* La3Rh2Bi4 (space group C2/m): ML-r²SCAN lowest volume plasmon energy Ep 13 eV
* Ta-Cd compound TaCd (space group P4/nmm, No. 129): ML-r²SCAN lowest volume plasmon energy Ep 14 eV
* Zn-Fe-Ir-Rh compound Zn₈Fe₄IrRh₃ (space group I4/mmm, No. 139): ML-r²SCAN lowest volume plasmon energy Ep 16 eV
* Mg-Rh-Bi compound Mg₅Rh₄Bi (space group P4/mmm, No. 123): ML-r²SCAN lowest volume plasmon energy Ep 14 eV